Estimated by a model fitted to DFT

| Crystal | Method | Remark | Result |
|---|---|---|---|
| Cd(0001) on GeO2(110) (rutile structure) | ML-predicted r2SCAN+rVV10 | this method failed a lab check: a work of adhesion's change between two substrates | interface separation energy 0.7 J/m^2 |
| hexagonal NbN(10-10) on top of VRh3(111) | ML-predicted r2SCAN+rVV10 | - | work of separation per unit area 2.9 J/m^2 |
| I-4 Zr3Te(101) on I41/amd Sn(100) | ML-predicted r2SCAN+rVV10 | - | work of separation per unit area 2 J/m^2 |
| ThN(111) on top of AgInO2(01-12) | ML-predicted r2SCAN+rVV10 | this method failed a lab check: work of separation | work of separation per unit area 4.5 J/m^2 |
| Cmcm Pd3S(111) on P6/mmm VB2(10-11) | ML-predicted r2SCAN+rVV10 | - | work of separation per unit area 2.9 J/m^2 |
| InTe(111) on top of CoGa3(111) | ML-predicted r2SCAN+rVV10 | - | work of separation per unit area 1.3 J/m^2 |
| TiAl3(101) on top of NbGa3(001) | ML-predicted r2SCAN+rVV10 | - | work of separation per unit area 3.1 J/m^2 |
| Fm-3m HfC(100) on P42/mnm RuO2(100) | ML-predicted r2SCAN+rVV10 | - | work of separation per unit area 2.1 J/m^2 |
| P63/mcm Hf5Si3(10-10) on I41/amd TiO2(112) | ML-predicted r2SCAN+rVV10 | this method failed a lab check: work of separation | work of separation per unit area 2.4 J/m^2 |
| Cmcm TlI(001) on I41/a ZrGeO4(112) | ML-predicted r2SCAN+rVV10 | - | work of separation per unit area 0.6 J/m^2 |
| ScSb(100) on top of BaS3(100) | ML-predicted r2SCAN+rVV10 | this method failed a lab check: work of separation | work of separation per unit area 0.7 J/m^2 |
| Zn(0001) bonded to Hf-terminated orthorhombic perovskite-type SrHfO3(101) | ML-predicted r2SCAN+rVV10 | this method failed a lab check: a work of adhesion's change between two substrates | interface separation energy 0.8 J/m^2 |